These calculated values have been blurred a little, so none is exact

Q: What does approximate HSE06 give for P on the N sublattice immediately neighbouring P occupying one N site in wurtzite GaN (P63mc)?
A: The +2/0 thermodynamic level (from VBM) is 0.22 eV.

Q: What does approximate HSE06 give for substitutional F on the C sublattice beside C replacing a Si atom in 4H-SiC (P63mc)?
A: The E(+3/+2) − E_VBM is 1.03 eV.

Task: estimate the approximate HSE06 result for Al on the Hf sublattice next to the Ti_Hf substitutional defect in polar orthorhombic HfO2 (remark: Al_Hf–Ti_Hf(-8) may not be converged; some electrons of Al_Hf–Ti_Hf(-8) may be the host's own).
Answer: transition level above valence band (-3/-8) 6.35 eV

Q: What does approximate HSE06 give for one Cu atom in an interstitial position with Sn occupying one Si site as its nearest neighbour in alpha-quartz SiO2 (remark: the host may rearrange around Sn_Si–Cu_i(-1))?
A: The +1/-1 level, VBM-referenced is 4.88 eV.